Neural-network predictions for real and hypothetical materials (not first-principles results).

* TmNb6Co6 (Amm2): ML-r2SCAN meta-GGA (remark: 4f levels left out) predicted band-gap energy 0.0 eV